1. BaV4O8 [C2/m, no. 12]: ML-r2SCAN+U shifted to the HSE06 gap Δn at 589 nm 0.9